{"formula": "ZrCr2/AlSb(001) Schottky contact", "xc": "ML-r2SCAN with HSE06 band edges", "remark": "this method failed a lab check", "n-type Schottky barrier height [eV]": 0.9}
{"formula": "ScIr/Si(001) Schottky contact, with Se segregated at the interface", "xc": "ML-r2SCAN with HSE06 band edges", "remark": "this method failed a lab check", "n-type Schottky barrier height [eV]": 0.2}
{"formula": "Ni3B/diamond(111) Schottky contact", "xc": "ML-r2SCAN with HSE06 band edges", "remark": "this method failed a lab check", "n-type Schottky barrier height [eV]": 4.4}
{"formula": "Ca5Ge3/Si(001) Schottky contact, with Ge segregated at the interface", "xc": "ML-r2SCAN with HSE06 band edges", "remark": "this method failed a lab check", "n-type Schottky barrier height [eV]": 0.5}
{"formula": "CaMg2/H-terminated diamond(001) Schottky contact", "xc": "ML-r2SCAN with HSE06 band edges", "remark": "this method failed a lab check", "n-type Schottky barrier height [eV]": 3.9}
{"formula": "Co2Si on AlGaN2(10-10)", "xc": "ML-r2SCAN with HSE06 band edges", "remark": "this method failed a lab check", "n-type Schottky barrier height [eV]": 1.9}
{"formula": "Zr3Si2/N-terminated diamond(001) Schottky contact", "xc": "ML-r2SCAN with HSE06 band edges", "remark": "this method failed a lab check", "n-type Schottky barrier height [eV]": 3.5}
{"formula": "Re3B/N-terminated diamond(001) Schottky contact", "xc": "ML-r2SCAN with HSE06 band edges", "remark": "this method failed a lab check", "n-type Schottky barrier height [eV]": 3.2}
{"formula": "TiB2/α-Ga2O3(0001) Schottky contact", "xc": "ML-r2SCAN with HSE06 band edges", "remark": "this method failed a lab check", "n-type Schottky barrier height [eV]": 0.0}
{"formula": "FeCo2Si/GaN(10-10) Schottky contact", "xc": "ML-r2SCAN with HSE06 band edges", "remark": "this method failed a lab check", "n-type Schottky barrier height [eV]": 1.0}
{"formula": "YPb3/3C-SiC(001) Schottky contact", "xc": "ML-r2SCAN with HSE06 band edges", "remark": "this method failed a lab check", "n-type Schottky barrier height [eV]": 0.3}
{"formula": "TiC/diamond(111) Schottky contact", "xc": "ML-r2SCAN with HSE06 band edges", "remark": "this method failed a lab check", "n-type Schottky barrier height [eV]": 4.3}
{"formula": "RhBi on ZnSe(001)", "xc": "ML-r2SCAN with HSE06 band edges", "remark": "this method failed a lab check", "n-type Schottky barrier height [eV]": 1.3}
{"formula": "La4Rh3/diamond(110) Schottky contact", "xc": "ML-r2SCAN with HSE06 band edges", "remark": "this method failed a lab check", "n-type Schottky barrier height [eV]": 4.0}
{"formula": "LaRu2/H-terminated diamond(001) Schottky contact", "xc": "ML-r2SCAN with HSE06 band edges", "remark": "this method failed a lab check", "n-type Schottky barrier height [eV]": 3.1}
{"formula": "PtTe2/O-terminated diamond(001) Schottky contact", "xc": "ML-r2SCAN with HSE06 band edges", "remark": "this method failed a lab check", "n-type Schottky barrier height [eV]": 2.6}